Learned estimates of DFT results for real and hypothetical materials

Formula; Symmetry; Case; Functional; Remark; Result
Sb-doped hcp-Co at 850 K; -; -; ML-DFT-r2SCAN; -; grain boundary segregation free energy -0.58 eV
LaAl0.25Y0.75O3/LaAl0.5Y0.5O3 on Ba0.5Pb0.5TiO3(001); -; -; an ML model of a dielectric-dependent hybrid + spin-orbit coupling; this method failed a lab check; valence band offset ΔE_v (positive if lower in LaAl0.5Y0.5O3) 0.07 eV
RbHS2O7; P21/c; (10-2) slab, from the bulk band edges; ML-r2SCAN+U; -; ionization potential 8.03 eV
IrO2(110)–1L-BiOI interface; -; -; ML-r2SCAN+rVV10; -; work of separation without relaxation 0.72 J m⁻²
Os2TiAl; Fm-3m; (100) slab; ML-r2SCAN+rVV10; -; WF 4.21 eV
K4Np3TaN8; R-3m; -; ML-DFT-r2SCAN; -; estimated band-gap energy 0.31 eV
crystalline HfC on a-HfSiO4, interfacial oxygen 2 nm⁻²; -; -; ML-DFT-r2SCAN; "a learned potential made the glass; this method failed a lab check"; effective work function (EWF) 5.67 eV
W(110) on Sr-terminated SrHfO3(101) (orthorhombic perovskite type); -; -; ML-r2SCAN+rVV10; this method failed a lab check; ideal work of separation (W_sep) 1.23 J m⁻²
MgGa12H12; P31c; -; ML-DFT-r2SCAN; -; static relative permittivity 13.3
TiTaC; Cmmm; -; ML-DFT-r2SCAN; -; bulk modulus K 218 GPa
a-In-Al-Ga-Bi-O (cation ratio In:Al:Ga:Bi = 52:36:9:3); -; -; ML-r2SCAN with HSE06's shift; "a learned potential made the glass; this method failed a lab check"; estimated Tauc optical gap 2.92 eV
PbS(110)/AgGaS2(101); -; -; ML-r2SCAN+rVV10 with HSE06 band edges; -; valence band offset ΔE_v (positive if lower in AgGaS2) 0.77 eV
Ag3AsS4; Pmn21; Sr substitutional on Ag; ML-DD-RSH-CAM; further charges may be stable; (+1/0) donor level above the valence band 1.83 eV
Mn; I-43m; dilute In impurity; ML-DFT-r2SCAN; -; solution energy referenced to the solute's elemental chemical potential -0.15 eV
CdTe/Al0.375In0.625Sb interface grown on InP(001); -; -; ML-HSE06 + spin-orbit coupling; this method failed a lab check; conduction band offset ΔE_c (positive if lower in CdTe) 0.17 eV
Al0.5In0.5As/GaP0.9375As0.0625 interface grown on InP(001); -; -; ML-HSE06 + spin-orbit coupling; this method failed a lab check; conduction band offset ΔE_c (positive if lower in In0.5Al0.5As) -0.18 eV
Ra8Fe3CoBr4O12; P4/mmm; at a temperature of 300 K; ML-r2SCAN+U+rVV10; -; isotopically pure lattice thermal conductivity 2.05 W/m·K
Ba6PdP2; C2/m; -; ML-r2SCAN+rVV10; -; enthalpy of formation -0.78 eV per atom
ScIn3/β-Ga2O3(001) Schottky junction; -; -; ML-DFT-r2SCAN; -; interfacial energy σ -1.86 J m⁻²
PbFeO3; I4/m; -; ML-DFT-r2SCAN; -; bulk modulus K 114 GPa
monolayer phosphorene on Pt3Sn(111); -; -; ML-r2SCAN+rVV10 with HSE06 band edges; this method failed a lab check; electron barrier height 0.44 eV
β-Al0.25In0.5Ga1.25O3/β-Ga1.75Al0.25O3 interface grown on β-Ga2O3(001); -; -; an ML model of a dielectric-dependent hybrid + spin-orbit coupling; this method failed a lab check; conduction band offset ΔE_c (positive if lower in β-Al0.25In0.5Ga1.25O3) 0.39 eV
MgLaZnRuO6; P21; at 300 K; ML-DFT-r2SCAN; -; isotopically pure lattice thermal conductivity 4.1 W/m·K
Ca3Si2Ag3GeH3O12; I-4; interstitial Si, in the growth that favours it most; ML-r2SCAN with HSE06 band edges; further charges may be stable; formation energy for E_F in the middle of the band gap 7.76 eV